# Learned estimates of DFT results for known or invented materials (not simulated directly)

Calculations on the (100) facet of copper indium tin selenide (Cu3In3SnSe8) (space group P-4, no. 81) (from the bulk band edges) with ML-HSE06 yield an ionization potential of 5.76 eV.